Output of a DFT surrogate for real and hypothetical materials (not first-principles results)

At the ML-r2SCAN+rVV10 level, PdTl2P4Se6S2 in P-1, no. 2 shows an estimated minimum direct band gap of 1.4 eV. At the ML-DFT-HSE06 level, the sodium calcium aluminum fluoride Na2Ca7Al6F34 in C2/m, no. 12 shows an estimated minimum direct band gap of 9.3 eV. According to ML-r2SCAN+rVV10, C24H24Ga2O6 in P-1, no. 2 has an estimated minimum direct band gap of 3.4 eV. At the ML-DFT-r2SCAN level, In4GeO8 in P4_12_12, no. 92 shows an estimated minimum direct band gap of 1.7 eV. According to ML-r2SCAN+U, Fe6S5F7 in Pc, no. 7 has an estimated minimum direct band gap of 0.8 eV. According to ML-DFT-HSE06, the potassium platinum oxide K2Pt3O4 in R-3m, no. 166 has an estimated minimum direct band gap of 2.0 eV. At the ML-DFT-r2SCAN level, Mg3ZrTaIn2N7 in Immm shows an estimated minimum direct band gap of 1.6 eV. At the ML-DFT-r2SCAN level, Ni3Mg6Sr4Ra2F30 in P4_2/mnm, no. 136 shows an estimated minimum direct band gap of 4.3 eV.